Estimates for ideal, clean interfaces

A15 Nb3Au(100)/orthorhombic AlInN2(110) [wurtzite (10-10)] stack; ML-r2SCAN+rVV10 (remark: this method failed a lab check: work of separation); work of separation 3.31 J m-2
face-centered cubic Ag(110)/trigonal SrZn2P2(0001) stack; ML-r2SCAN+rVV10 (remark: this method failed a lab check: work of separation); work of separation 1.26 J m-2